Machine-learning estimates, not calculations

formula; system; method; result
monoclinic HfO2; substitutional Mo impurity at the Hf site next to a substitutional Ba impurity at the Hf site (Mo_Hf–Ba_Hf); ML-hybrid DFT (HSE06); binding energy (positive if they attract) (Fermi level at the host's own trapped hole's level) -0.44 eV
4H-SiC; Cu interstitial next to a substitutional O impurity at the C site (Cu_i–O_C); estimated hybrid DFT (HSE06); binding energy (positive if they attract) (O_C(0) + Cu_i(+1) → O_C–Cu_i(+1)) 1.72 eV